Crystal, Functional, Remark, Hole barrier from the first layer into the second [eV]
"KTaO₃/SrHfₓTi₁₋ₓO₃ (x = 0.5) interface, coherently strained to (001)-oriented SrTiO₃", an ML model of a dielectric-dependent hybrid+SOC, this method failed a lab check, -0.06
Sr0.5Pb0.5Zr0.75Hf0.25O3/KNbO3 on KTa0.5Nb0.5O3(001), an ML model of a dielectric-dependent hybrid+SOC, this method failed a lab check, 0.85
"PbTiO₃/BaHfₓSn₁₋ₓO₃ (x = 0.75) interface, coherently strained to (001)-oriented SrTiO₃", an ML model of a dielectric-dependent hybrid+SOC, this method failed a lab check, 1.52
"SrGeO₃/CaTiO₃ interface, coherently strained to (001)-oriented SrTiO₃", an ML model of a dielectric-dependent hybrid+SOC, this method failed a lab check, -0.02
"YScO₃/BaHfₓGe₁₋ₓO₃ (x = 0.25) interface, coherently strained to (001)-oriented PbZr₀.₂₅Ge₀.₇₅O₃", an ML model of a dielectric-dependent hybrid+SOC, this method failed a lab check, 0.17
"PbHfO₃/BaZrₓHf₁₋ₓO₃ (x = 0.75) interface, coherently strained to (001)-oriented GdScO₃", an ML model of a dielectric-dependent hybrid+SOC, this method failed a lab check, 1.20
"LaAlO₃/BaₓCa₁₋ₓSnO₃ (x = 0.5) interface, coherently strained to (001)-oriented SrTiO₃", an ML model of a dielectric-dependent hybrid+SOC, this method failed a lab check, 0.74
β-Al0.5Ga1.5O3/β-Al1.25Ga0.75O3 on β-Al0.75Ga1.25O3(010), an ML model of a dielectric-dependent hybrid+SOC, this method failed a lab check, 0.14
"BaₓPb₁₋ₓHfO₃ (x = 0.5)/CaZrₓTi₁₋ₓO₃ (x = 0.75) interface, coherently strained to (001)-oriented GdScO₃", an ML model of a dielectric-dependent hybrid+SOC, this method failed a lab check, 0.85
"LaAlO₃/CaSnO₃ interface, coherently strained to (001)-oriented SrTiO₃", an ML model of a dielectric-dependent hybrid+SOC, this method failed a lab check, 0.78
"β-(AlₓGa₁₋ₓ)₂O₃ (x = 0.625)/β-(InₓGa₁₋ₓ)₂O₃ (x = 0.25) interface, coherently strained to (010)-oriented β-Ga₂O₃", an ML model of a dielectric-dependent hybrid+SOC, this method failed a lab check, -0.10
"AgNbO₃/PbZrₓGe₁₋ₓO₃ (x = 0.5) interface, coherently strained to (001)-oriented AgTa₀.₇₅Nb₀.₂₅O₃", an ML model of a dielectric-dependent hybrid+SOC, this method failed a lab check, 0.00
La0.5Y0.5ScO3/BaSnO3 on KTaO3(001), an ML model of a dielectric-dependent hybrid+SOC, this method failed a lab check, 0.64
KNb0.5Sb0.5O3/LaGa0.75Sc0.25O3 on BaZr0.75Ti0.25O3(001), an ML model of a dielectric-dependent hybrid+SOC, this method failed a lab check, -0.11
"LaScO₃/LaAlₓY₁₋ₓO₃ (x = 0.5) interface, coherently strained to (001)-oriented SrTiO₃", an ML model of a dielectric-dependent hybrid+SOC, this method failed a lab check, 0.15
"β-(AlₓGa₁₋ₓ)₂O₃ (x = 0.625)/β-(AlₓGa₁₋ₓ)₂O₃ (x = 0.75) interface, coherently strained to (−201)-oriented β-AlGaO₃", an ML model of a dielectric-dependent hybrid+SOC, this method failed a lab check, 0.09
Ca0.5Pb0.5Zr0.5Hf0.5O3/LaScO3 on SrZrO3(001), an ML model of a dielectric-dependent hybrid+SOC, this method failed a lab check, 0.94
Ba0.5Sr0.5TiO3/CaSnO3 on KTaO3(001), an ML model of a dielectric-dependent hybrid+SOC, this method failed a lab check, 1.09
"BiScO₃/KNbO₃ interface, coherently strained to (001)-oriented La₀.₅Bi₀.₅Al₀.₂₅In₀.₇₅O₃", an ML model of a dielectric-dependent hybrid+SOC, this method failed a lab check, 0.53
"KTaₓNb₁₋ₓO₃ (x = 0.25)/SrHfO₃ interface, coherently strained to (001)-oriented BaTiO₃", an ML model of a dielectric-dependent hybrid+SOC, this method failed a lab check, 0.40
"SrHfₓTi₁₋ₓO₃ (x = 0.5)/K₀.₅Ag₀.₅Ta₀.₇₅Sb₀.₂₅O₃ interface, coherently strained to (001)-oriented PbHfO₃", an ML model of a dielectric-dependent hybrid+SOC, this method failed a lab check, -0.14
"BaₓPb₁₋ₓZrO₃ (x = 0.5)/LaAlₓLu₁₋ₓO₃ (x = 0.25) interface, coherently strained to (001)-oriented BiScO₃", an ML model of a dielectric-dependent hybrid+SOC, this method failed a lab check, 0.06
"LaScO₃/SrHfO₃ interface, coherently strained to (001)-oriented KTa₀.₇₅Nb₀.₂₅O₃", an ML model of a dielectric-dependent hybrid+SOC, this method failed a lab check, 0.53
"BaZrₓGe₁₋ₓO₃ (x = 0.25)/PbHfₓTi₁₋ₓO₃ (x = 0.25) interface, coherently strained to (001)-oriented PbHf₀.₂₅Ti₀.₇₅O₃", an ML model of a dielectric-dependent hybrid+SOC, this method failed a lab check, -1.11